These calculated values have been blurred a little, so none is exact

formula & case & method & binding energy (positive if they attract) (C_O(-1) + Ge_Al(+1) → C_O–Ge_Al(0)) [eV] \\
\hline
α-Al2O3 & substitutional C on the O sublattice paired with Ge in place of one Al atom & approximate HSE06 & 1.76 \\